Estimated by a model fitted to DFT

* sapphire (alumina), B_Al-Hf_Al pair: ML-estimated HSE06 (remark: shallow levels aren't counted) (+/−) charge transition level above the VBM 6.28 eV